# Machine-learning estimates for possibly hypothetical materials (not first-principles results)

RhCaBa2O6 (Fm-3m) by ML-r2SCAN => hole eff. mass 2.64 m₀
Sr3Ge2(111) slab (P4/mbm) by ML-r2SCAN => E_surf 0.60 J/m²
UAg2O4 (Pbam) by ML-HSE06 => high-frequency dielectric constant ε∞ 4.92
β-Ga1.75In0.25O3/β-Al0.75In0.5Ga0.75O3 grown on β-Al1.25Ga0.75O3(010) by an ML model of a dielectric-dependent hybrid with spin–orbit coupling (remark: this method failed a lab check) => conduction band offset Ec(second layer) − Ec(first layer) 0.16 eV
amorphous indium-silicon-tellurium (11 at.% In, 25 at.% Si and 64 at.% Te) by ML-r²SCAN+rVV10 (remark: a learned potential made the glass) => modulus of elasticity 19.1 GPa
TbSeO3Br (Pnma) by ML-r2SCAN => high-frequency dielectric constant ε∞ (r2SCAN) 3.30
Sc2Mg2O5 (R3m), neutral missing O atom, under oxygen-rich conditions by ML-r2SCAN => E_f 6.65 eV
amorphous La47Si33Sc20 oxide by ML-r2SCAN (remark: a learned potential made the glass) => formation energy -3.47 eV atom⁻¹